Approximate values from a learned model for possibly hypothetical materials

Calculations on a P2₁/c Sr₂B₂O₅(001)/P6₃mc ZnO(10-10) stack with ML-r2SCAN+rVV10 with HSE06 band edges yield a valence offset (film less substrate) of -0.70 eV.

Calculations on F-43m NbRuSb(100) on P-3m1 La2O3(0001) with ML-r2SCAN+rVV10 with HSE06 band edges yield a valence offset (film less substrate) of 2.79 eV.

Calculations on a P6₃/mmc MoTe₂(0001)/I-42d CuInTe₂(001) stack with ML-r2SCAN+rVV10 with HSE06 band edges yield a valence offset (film less substrate) of 0.15 eV.

Calculations on a Fm-3m PbSe(100)/P2₁/c TaON(111) stack with ML-r2SCAN+rVV10 with HSE06 band edges yield a valence offset (film less substrate) of 2.34 eV.

Calculations on F-43m BAs(110) on Cmc21 Rb2S3(100) with ML-r2SCAN+rVV10 with HSE06 band edges yield a valence offset (film less substrate) of 0.71 eV.

Calculations on a P4₂/mnm CoF₂(100)/Pnma Ca₃SiO(001) stack with ML-r2SCAN+rVV10 with HSE06 band edges yield a valence offset (film less substrate) of -3.30 eV.

With ML-r2SCAN+rVV10 with HSE06 band edges, we obtain for Pm-3m CsBr(100) on P42/mnm MnO2(100) a valence offset (film less substrate) of 0.56 eV.

Calculations on a P6₃mc PbI₂(0001) [4H polytype]/Fd-3m Si(110) stack, coincidence cell 3 with ML-r2SCAN+rVV10 with HSE06 band edges yield a valence offset (film less substrate) of -1.31 eV.